Surrogate-model predictions (not first-principles results)

We ran ML-HSE06 on a Ge_Mg center in Dy₃CoMgSe₇ (P6₃) (remark: further charges may be stable; 4f levels left out) and found that its (-/0) charge transition level above the VBM is 1.56 eV. We ran ML-r²SCAN on the Sr₃In₂Sn₂As₂Au₂(011̄1) surface (P3m1) and found that its work function Φ is 3.59 eV. When Tb₅Y₄Mn₂N₁₀ (P4/mmm) is calculated with ML-r²SCAN, the bulk modulus B_0 is 160 GPa. When CoSb₂Pb₃O₁₂ (Fd3̄m) is calculated with ML-r²SCAN, the estimated band-gap energy is 0.00 eV. When Li₇O₃ (Pmmn) is calculated with ML-r²SCAN, the bulk modulus B_0 is 61 GPa. When Nb₂Se₃ deposited on GaAs(001) is calculated with ML-r2SCAN with HSE06 band edges (remark: this method failed a lab check), the Φ_Bn is 0.84 eV. We ran ML-PBEsol on La7EuSb16Pd16 (P4/mmm) and found that its electron-phonon resistivity at 300 K is 55 μΩ·cm. We ran an ML model of the study of a defect (r2SCAN, against HSE06's band edges, with one trapped carrier's self-interaction removed) on a Niᵢ center in GeSe₂ (Fdd2) (remark: further charges may be stable) and found that its ΔH_f of the defect at E_F = E_VBM + E_g/2 in its most favorable growth limit is 1.07 eV. When Y₃AgPtAuTe₆ (Cm) is calculated with ML-HSE06, the estimated band-gap energy is 0.00 eV. We ran ML-r2SCAN with hybrid band edges on Hf₀.₄Ti₀.₆O₂ on a SiGe substrate (remark: a learned potential made the glass; this method failed a lab check) and found that its conduction band offset (CBO, barrier for electrons) is 0.81 eV. When the (010) surface of Li8Sn11RuCl32 (P1) is calculated with ML-r²SCAN, the surface energy σ is 0.11 J/m2. We ran ML-r²SCAN on the HfTe₃(110) surface (Pm3̄m) and found that its surface energy σ is 0.11 J/m2. When GdPd₃Sb₂ (C2/m) is calculated with ML-r²SCAN, the bulk modulus B_0 is 113 GPa. We ran ML-RPBE on the (01-12) surface of Y3Zn2Co3C2 (R-3m) and found that its DFT-RPBE adsorption energy E_ads of O is -2.17 eV. We ran ML-r²SCAN on the Au₃Hf/SiO₂ interface (remark: a learned potential made the glass) and found that its W_sep (unrelaxed) is 0.51 J/m2. When Ni(111) in contact with VSi-ended A15-type V₃Si(001) is calculated with ML-r2SCAN+rVV10 (remark: this method failed a lab check), the work of separation is 4.65 J/m2.